Q: What does ML-r2SCAN give for Ge2LaNiTi (Immm)?
A: The interband contribution to ε_2 at 3 eV is 13.3.

Task: estimate the ML-r2SCAN result for Mg3RhY (P21/m).
Answer: interband contribution to ε_2 at 3 eV 9.6

Q: What does ML-r2SCAN give for Au2Ca2K (Cmc21)?
A: The interband contribution to ε_2 at 3 eV is 2.45.

Q: What does ML-r2SCAN give for TaV3Re8SiTc2 (Cm)?
A: The interband contribution to ε_2 at 3 eV is 28.4.

Q: What does ML-r2SCAN give for La4Pt12Si (Im-3m)?
A: The interband contribution to ε_2 at 3 eV is 16.9.

Q: What does ML-r2SCAN give for GaGePd (Pbcm)?
A: The interband contribution to ε_2 at 3 eV is 15.8.

Q: What does ML-r2SCAN give for Al5Mn4Zn (P4/mmm)?
A: The interband contribution to ε_2 at 3 eV is 15.8.

Q: What does ML-r2SCAN give for La2PtGa6Ge4 (R-3m)?
A: The interband contribution to ε_2 at 3 eV is 18.3.